Machine-learning estimates for real and hypothetical materials (not first-principles results):

ML-r2SCAN+rVV10 with HSE06 band edges run on BaZnO₂(101̄0) [P3₁21]/GeTe(100) [Fm3̄m] heterojunction finished: valence offset (film less substrate) = -2.87 eV
ML-r2SCAN+rVV10 with HSE06 band edges run on BAs(110) [F4̄3m]/TiO₂(112) [I4₁/amd] heterojunction finished: valence offset (film less substrate) = 3.16 eV
ML-r2SCAN+rVV10 with HSE06 band edges run on Ba₃P₂O₈(011̄5) [R3̄m]/Al₂O₃(100) [C2/m] heterojunction finished: valence offset (film less substrate) = -0.41 eV
ML-r2SCAN+rVV10 with HSE06 band edges run on P-3m1 Li2CeP2(0001) on P-3m1 Pd3P2S8(0001) finished: valence offset (film less substrate) = 1.83 eV
ML-r2SCAN+rVV10 with HSE06 band edges run on Bi₂MgO₆(110) [P4₂/mnm]/AgTaF₆(102) [P4₂/mcm] heterojunction, fit 3 finished: valence offset (film less substrate) = -0.41 eV
ML-r2SCAN+rVV10 with HSE06 band edges run on Fm-3m SrS(100) on R-3c NdAlO3(01-12) (remark: 4f levels left out) finished: valence offset (film less substrate) = 0.89 eV
ML-r2SCAN+rVV10 with HSE06 band edges run on Na₄OI₂(001) [I4/mmm]/InGaAs₂(001) [P4̄m2] [zincblende (100)] heterojunction finished: valence offset (film less substrate) = -1.21 eV
ML-r2SCAN+rVV10 with HSE06 band edges run on PbTe(100) [Fm3̄m]/Si(110) [Fd3̄m] heterojunction, fit 2 finished: valence offset (film less substrate) = -0.05 eV